crystal & space group & theory & bulk modulus K [GPa] \\
\hline
Ag2Ge6Sb3Te5Se6 & #166 & ML-r2SCAN+rVV10 & 46.4 \\